Estimated by a model fitted to DFT

* HfO2 (Pca21), first-neighbour pair formed by the Zr_Hf substitutional defect and I at a site normally held by O: ML-estimated HSE06 stabilization energy of the pair in I_O(-1) + Zr_Hf(0) → I_O–Zr_Hf(-1) 0.3 eV